triclinic ordered Al$_{0.375}$In$_{2.625}$Zn$_{0.875}$Cd$_{0.125}$AsSe$_{4}$ (P1, #1) was studied in ML-r2SCAN, where its r2SCAN-calculated ε$_{inf}$ equals 7.49.

orthorhombic Ca$_{3}$Al$_{4}$Ga$_{4}$GeSe$_{16}$ (Amm2, #38) was studied in ML-HSE06, where its estimated energy gap equals 2.73 eV.

Zinc-site titanium in Cu₂ZnGeS₄ (I4̄2m) was studied in ML-HSE06 (remark: further charges may be stable), where its acceptor ionization energy (-1/0) equals 1.83 eV.

monoclinic CdScAlO$_{4}$ (P2$_{1}$/c, #14) was studied in ML-HSE06, where its estimated energy gap equals 4.29 eV.

The (001) face of Na₃GdBr₆ (P2₁/c) was studied in ML-r2SCAN, where its E$_{vac}$ − E$_{VBM}$ equals 7.06 eV.

tetragonal NiPt$_{2}$Cu$_{2}$Au (P4/mmm, #123) was studied in ML-r2SCAN, where its formation energy from the elements equals -0.08 eV per atom.

amorphous Lu–W–O (25.6 at.% Lu, 9 at.% W and 65.4 at.% O) was studied in ML-r²SCAN with HSE06's shift (remark: a learned potential made the glass; this method failed a lab check), where its estimated Tauc bandgap E$_{g}$ equals 4.25 eV.

Within ML-HSE06 on a learned potential's paths, F vacancy diffusion in monoclinic Rb$_{5}$Hf$_{2}$F$_{13}$ (C2/m, #12) (ion charge: -1, path: the easiest) is found to have a migration energy ΔE$_{m}$ of 0.23 eV.

The (210) surface plane of cubic Zr$_{3}$Au (Pm$\bar{3}$n, #223) was studied in ML-r2SCAN, where its E$_{vac}$ − E$_{F}$ equals 3.74 eV.

LaMoN3 (C2/c) was studied in ML-r2SCAN, where its bulk modulus K equals 86 GPa.

The (100) surface of PbNiGeO4 (Pnma) was studied in ML-r²SCAN+U+rVV10, where its E$_{vac}$ − E$_{VBM}$ equals 5.19 eV.

rhombohedral Cd$_{2}$In$_{3}$CrS$_{8}$ (R$\bar{3}$m, #166) was studied in ML-r2SCAN (remark: without LO-TO splitting), where its highest phonon wavenumber at q = 0 (without LO–TO splitting) equals 348 1/cm.

The (130) surface plane of monoclinic Mn$_{3}$O$_{4}$F$_{2}$ (Cm, #8) (from the bulk band edges) was studied in ML-r²SCAN+U, where its E$_{vac}$ − E$_{VBM}$ equals 6.71 eV.

monoclinic Zr$_{6}$MoSO$_{16}$ (Cc, #9) was studied in ML-HSE06 (remark: without LO-TO splitting), where its highest phonon wavenumber at q = 0 (without LO–TO splitting) equals 967 1/cm.

The F–O exchange defect in rhombohedral Sn$_{3}$(AsO$_{4}$)F$_{3}$ (R3, #146) (charge: 0) was studied in ML-r2SCAN, where its energy required to interchange two atoms on nearby lattice sites equals 1.20 eV.

Within ML-r2SCAN, amorphous Si84W16 oxide (remark: a learned potential made the glass) is found to have a static dielectric constant of 4.55.

Au vacancy diffusion in tetragonal Mg$_{2}$AuGa (P4/mmm, #123) (path: the easiest) was studied in ML-r²SCAN on a learned potential's paths, where its migration energy ΔE$_{m}$ equals 1.01 eV.

A vacancy on the Se sublattice in monoclinic ordered LiInSe$_{0.5}$S$_{1.5}$ (C2, #5) was studied in ML-r²SCAN+rVV10 with HSE06 band edges (remark: further charges may be stable), where its acceptor ionization energy (-1/0) equals 2.84 eV.

Within ML-r²SCAN+U, monoclinic SrNiMnO$_{6}$ (C2, #5) is found to have a G-modulus of 52 GPa.

Within ML-r²SCAN+rVV10, an InOF(100) [Fddd]/ZnAs(010) [Pbca] junction (remark: this method failed a lab check) is found to have a W$_{sep}$ of 1.12 J/m^2.

Within ML-r2SCAN, monoclinic Mo$_{2}$Rh$_{3}$Pt$_{3}$ (Pm, #6) is found to have a plasma frequency of 3.54 eV.

Within ML-r2SCAN, amorphous Si92Ca8 oxide (remark: a learned potential made the glass) is found to have a static dielectric constant of 4.54.

InN(10$\bar{1}$0) [P6$_{3}$mc] with a MoGe$_{2}$(001) [Pnma] overlayer was studied in ML-r²SCAN+rVV10 with HSE06 band edges (remark: this method failed a lab check), where its n-type Schottky barrier equals -0.79 eV.

Within ML-HSE06, NaLiHfBr6 (P-31c) is found to have an estimated energy gap of 4.40 eV.